# Values estimated by a neural network for known or invented materials

NiAl (110) on LiAlO2 (100) was studied in ML-r²SCAN+rVV10 with HSE06 band edges, where its electron barrier height equals 2.51 eV. CsRbBi2 (space group P212121) was studied in ML-DFT (r2SCAN), where its ΔHf equals -0.50 eV per atom.